Properties predicted by machine learning for real and hypothetical materials (not simulated directly)

* Rb2CuCo(SN)6 (I4/mmm, no. 139): ML-r²SCAN m*_DOS (electrons) 7 m0